Estimated by a model fitted to DFT

Calculations on O substituting for Hf beside Li replacing a Hf atom in monoclinic HfO2 (P21/c) with estimated HSE06 (remark: shallow levels aren't counted) yield a 0/-1 charge-state transition energy above the VBM of 1.44 eV.

With ML-estimated HSE06, we obtain for P at a Si site paired with Ru replacing a C atom in 4H-SiC (P63mc) (remark: shallow levels aren't counted) a ε(+3/+2) − E_V of 0.98 eV.

With surrogate HSE06, we obtain for the nearest-neighbour configuration of one Au atom in place of a host Si atom and the Pt_Si substitutional defect in silicon (remark: shallow levels aren't counted) a ε(-1/-2) referenced to the valence band edge of 1.04 eV.

Calculations on one Sb atom in place of a host Al atom next to La on the Al sublattice in alpha-Al2O3 (R-3c) with ML-HSE06 (remark: shallow levels aren't counted) yield a thermodynamic +3/+2 level above the valence band of 0.11 eV.

With estimated HSE06, we obtain for a nearest-neighbor pair of an O vacancy and a Se atom occupying an O site in HfZrO4 (Pc) (an ordered alloy) (remark: shallow levels aren't counted) a +1/0 charge-state transition energy above the VBM of 4.07 eV.

With ML-HSE06, we obtain for Ca substituting for Ga next to Mg on the Ga site in β-Ga2O3 (remark: shallow levels aren't counted) a transition level above valence band (+1/0) of 0.62 eV.